Properties predicted by machine learning for real and hypothetical materials (not simulated directly)

crystal, theory, interfacial energy [J/m^2]
ZrVSi on GaSb(110), ML-r²SCAN, 0.60
Ta5Si3 contact on AlN(000-1), ML-r²SCAN, 2.82
ZrVSi contact on In2AsP(001), ML-r²SCAN, -0.27
WB2 contact on c-BN(110), ML-r²SCAN, 4.21
Mg2La contact on Ge(001), ML-r²SCAN, -1.14
Ta3Sn contact on α-Ga2O3(0001), ML-r²SCAN, -1.07
La5Si3 contact on c-BN(110), ML-r²SCAN, 2.74
Pd2Ga contact on diamond(001), ML-r²SCAN, 4.70
Sc3CoC4 contact on AlGaAs2(001), ML-r²SCAN, -0.16
LaSi on 4H-SiC(000-1), ML-r²SCAN, 1.77
RuB2 on diamond(110), ML-r²SCAN, 4.22
MoIr contact on Ga2AsSb(001), ML-r²SCAN, 1.08
LuB2 on GaSb(110), ML-r²SCAN, 1.06
LaSe contact on GaAs(001), ML-r²SCAN, 0.32
ScP on AlN(0001), ML-r²SCAN, 1.96
CaGe contact on 4H-SiC(000-1), ML-r²SCAN, 1.77